Machine-learning estimates, not calculations

| formula | space group | case | theory | binding energy (positive if they attract) (between neutral defects) [eV] |
|---|---|---|---|---|
| monoclinic HfO2 | P21/c | Na on Hf's site next to Sn on Hf's site | ML-predicted HSE06 hybrid DFT | 0.31 |